Rough figures, taken from calculations and perturbed at random.

The approximate r²SCAN+rVV10 with HSE06 band edges data give the hole barrier from the lower sheet into the upper for an InSe/Mo0.25W0.75Te2 heterobilayer (remark: this method failed a lab check: barrier for holes) as about 1.38 eV.
For a BiOCl/phosphorene heterobilayer (remark: this method failed a lab check: barrier for holes), the approximate r²SCAN+rVV10 with HSE06 band edges hole barrier from the lower sheet into the upper is about 2.87 eV.
Note on a WSi2N4/HfSe3 heterobilayer (remark: this method failed a lab check: barrier for holes): hole barrier from the lower sheet into the upper with approximate r²SCAN+rVV10 with HSE06 band edges is -0.1 eV.
At the approximate r²SCAN+rVV10 with HSE06 band edges level, the hole barrier from the lower sheet into the upper for a ZrNCl/PbI2 heterobilayer (remark: this method failed a lab check: barrier for holes) is about 0.25 eV.
Approximate r²SCAN+rVV10 with HSE06 band edges puts the hole barrier from the lower sheet into the upper for a BiClTe/HfS3 heterobilayer (remark: this method failed a lab check: barrier for holes) at -0.7 eV.
If approximate r²SCAN+rVV10 with HSE06 band edges is used for a PtSeTe/PtSSe heterobilayer (remark: this method failed a lab check: barrier for holes), the resulting hole barrier from the lower sheet into the upper is -0.96 eV.
In the case of CdI2 on Cu2WS4 (remark: this method failed a lab check: barrier for holes), the hole barrier from the lower sheet into the upper from approximate r²SCAN+rVV10 with HSE06 band edges is about 0.1 eV.
Modelling a TiNBr/SnS heterobilayer (remark: unreliable, as it has next to no gap; this method failed a lab check: barrier for holes) with approximate r²SCAN+rVV10 with HSE06 band edges, one finds that the hole barrier from the lower sheet into the upper is 1.1 eV.
